Estimates for ideal, clean interfaces

P63/mmc Zn(0001) on P-421m BaS3(001) by ML-estimated r2SCAN+rVV10 (remark: this method failed a lab check: work of separation) => work of separation (WoS) 0.6 J/m2
orthorhombic Li$_{2}$PdO$_{2}$ (011) with a corundum-type Cr$_{2}$O$_{3}$ (01$\bar{1}$2) overlayer by ML-estimated r2SCAN+rVV10 => work of separation (WoS) 1.2 J/m2
tetragonal PbTiO$_{3}$ (210) with a L21 Co$_{2}$MnGe (110) overlayer by ML-estimated r2SCAN+rVV10 (remark: this method failed a lab check: work of separation) => work of separation (WoS) 1.7 J/m2
Ga (010)/Zr-terminated SrZrO$_{3}$ (101) interface by ML-estimated r2SCAN+rVV10 (remark: this method failed a lab check: a work of adhesion's change between two substrates) => interfacial cleavage energy 0.8 J/m2
Fm-3m YP(100) on Fd-3m Pd13Te3(100) by ML-estimated r2SCAN+rVV10 => work of separation (WoS) 2.2 J/m2
R-3m B13C2(01-15) on F-43m GaP(110) by ML-estimated r2SCAN+rVV10 (remark: this method failed a lab check: work of separation) => work of separation (WoS) 2 J/m2
I4/mmm Pt2Si(112) on P63/mmc Ru(10-11) by ML-estimated r2SCAN+rVV10 => work of separation (WoS) 4.1 J/m2
orthorhombic Ag$_{2}$O$_{3}$ (010) with a normal spinel MgIn$_{2}$S$_{4}$ (100) overlayer by ML-estimated r2SCAN+rVV10 => work of separation (WoS) 2.1 J/m2